Estimates, from a fitted model

Columns: ML-estimated band gap [eV]; ML-estimated shear modulus [gigapascals]; ML-estimated average atomic volume [Å³]
AlAsCl$_{4}$O$_{6}$ is 3.81 10.6 19.17
cubic HfH$_{2}$Br$_{6}$ (space group Fm$\bar{3}$m) is 3.95 5.5 27.3
Cd3AsBr3 (space group Pnma) is 2.14 11.9 29.9
K2SnI3.57Br2.43 is 1.75 5.4 38.6
Mg0.4Ni0.6GeTeO6 is 3.47 78 10.85
Mg$_{2}$In$_{2}$Se$_{5}$ is 2.11 17.3 25.8
Sn$_{2}$SbS$_{1.84}$Se$_{0.16}$I$_{3}$ is 1.59 10.0 33.0
Ba2Sm3Lu7Te17 is 0.87 24.1 32.7
Sb$_{2}$S$_{2.6}$Se$_{0.4}$ is 1.48 16.6 24.7
Cs2NbF7 is 6.08 8.8 19.39
Ba$_{3}$FeSe$_{4}$Cl is 1.34 18.2 29.8
V$_{3}$B$_{2}$O$_{9}$ is 1.62 57 10.60
Rb$_{0.75}$BiS$_{2}$O$_{0.25}$ is 1.36 14.7 28.4
CsCCl3 (space group P4/mbm) is 4.95 4.21 29.9
Na2Cd3(SO3)4 (space group P-1) is 4.80 19.1 14.16
AgSeBr is 1.93 8.0 26.4